Surrogate-model predictions

estimated r2SCAN+rVV10 run on NaLuS₂(0001) (R3̄m)/Tm₂O₂S(0001) (P3̄m1) junction finished: work of separation (WoS) = 0.55 J/m^2
estimated r2SCAN+rVV10 run on TbHg(111) (Pm3̄m)/NbRh₃(100) (Pm3̄m) junction finished: work of separation (WoS) = 3.62 J/m^2
estimated r2SCAN+rVV10 run on Pm-3n Mo3Ga(110) on P4/mbm Mo3B2(201) finished: work of separation (WoS) = 4.81 J/m^2
estimated r2SCAN+rVV10 run on Pt₂B(101̄0) (P6₃/mmc)/Be(0001) (P6₃/mmc) junction finished: work of separation (WoS) = 3.45 J/m^2